tetragonal Zr4Ti2Fe2RhAu (space group No. 97) by ML-r²SCAN -> interband ε2 at 1.5 eV 30.7
tetragonal Pd4Pt5Nb (space group No. 123) by ML-r²SCAN -> interband ε2 at 1.5 eV 34.3
triclinic TiV3Ge2Pd16 (space group No. 2) by ML-r²SCAN -> interband ε2 at 1.5 eV 38.7
monoclinic Ta2WMo8 (space group No. 12) by ML-r²SCAN -> interband ε2 at 1.5 eV 32.6
CaScAl2Si2 (space group P-6) by ML-r²SCAN -> interband ε2 at 1.5 eV 20.4
orthorhombic PdSb2 (space group No. 58) by ML-r²SCAN -> interband ε2 at 1.5 eV 31.3
triclinic Ga2CrSi2 (space group No. 2) by ML-r²SCAN -> interband ε2 at 1.5 eV 28.2
LaAs2 (space group I41/amd) by ML-r²SCAN -> interband ε2 at 1.5 eV 10.1
monoclinic Y6Sc2TeSe3 (space group No. 12) by ML-r2SCAN+rVV10 -> interband ε2 at 1.5 eV 16.3
HfZrOs2 (space group P4/mmm) by ML-r²SCAN -> interband ε2 at 1.5 eV 23.6
cubic Rh3InN (space group No. 221) by ML-r²SCAN -> interband ε2 at 1.5 eV 27.4
Sc4Zn2Rh (space group R-3m) by ML-r²SCAN -> interband ε2 at 1.5 eV 20.0
orthorhombic Bi5GeSe4 (space group No. 71) by ML-r²SCAN -> interband ε2 at 1.5 eV 27.9
Sr2Cu5In3 (space group Ibam) by ML-r²SCAN -> interband ε2 at 1.5 eV 21.5
Pd4CuSi3 (space group P4/mmm) by ML-r²SCAN -> interband ε2 at 1.5 eV 17.7
La6Pt5Zn (space group Cmmm) by ML-r²SCAN -> interband ε2 at 1.5 eV 15.5
tetragonal BaLaSc (space group No. 129) by ML-r²SCAN -> interband ε2 at 1.5 eV 24.6
Y6MgAl5 (space group Cmmm) by ML-r²SCAN -> interband ε2 at 1.5 eV 38.7
Ba2PtSbN (space group P4/mmm) by ML-r2SCAN+rVV10 -> interband ε2 at 1.5 eV 3.48
Ca3Cr5Cu7 (space group P6/mmm) by ML-r²SCAN -> interband ε2 at 1.5 eV 21.7
tetragonal Sc11Al9Ni6IrRh4 (space group No. 81) by ML-r²SCAN -> interband ε2 at 1.5 eV 21.7
tetragonal SrPt2AlSi (space group No. 129) by ML-r²SCAN -> interband ε2 at 1.5 eV 16.4
rhombohedral ZnGa3 (space group No. 166) by ML-r²SCAN -> interband ε2 at 1.5 eV 41.8
monoclinic Hf2AuAl2 (space group No. 12) by ML-r²SCAN -> interband ε2 at 1.5 eV 23.6
orthorhombic ThScNi (space group No. 46) by ML-r²SCAN -> interband ε2 at 1.5 eV 31.8
tetragonal La2Ni3PtAs4 (space group No. 115) by ML-r²SCAN -> interband ε2 at 1.5 eV 16.8
rhombohedral La2AlCuW (space group No. 160) by ML-r2SCAN+rVV10 -> interband ε2 at 1.5 eV 29.0
rhombohedral N3Se2 (space group No. 166) by ML-r²SCAN -> interband ε2 at 1.5 eV 2.33
orthorhombic Pu2NiAs3 (space group No. 69) by ML-r²SCAN -> interband ε2 at 1.5 eV 23.6
tetragonal Nb3Ir4Ga (space group No. 123) by ML-r²SCAN -> interband ε2 at 1.5 eV 14.1
cubic ZrTaMoPt (space group No. 216) by ML-r²SCAN -> interband ε2 at 1.5 eV 26.6
trigonal BaCaCu2Zn2 (space group No. 157) by ML-r²SCAN -> interband ε2 at 1.5 eV 18.9